These calculated values have been blurred a little, so none is exact

When B on Ga's site next to interstitial N in wurtzite GaN (P63mc) is calculated with approximate HSE06, the charge-state transition level (3+/2+) under the CBM is 3.03 eV.

We ran approximate HSE06 on a Si-on-N antisite adjacent to H at an interstitial site in β-Si3N4 and found that its charge-state transition level (2+/0) under the CBM is 3.83 eV.

When an aluminum–oxygen divacancy in theta-Al2O3 (C2/m, No. 12) is calculated with approximate HSE06, the charge-state transition level (2+/+) under the CBM is 6.14 eV.

We ran approximate HSE06 on Sr on Hf's site next to Y on Hf's site in HfZrO4 (Pc) (an ordered alloy) and found that its charge-state transition level (0/−) under the CBM is 4.89 eV.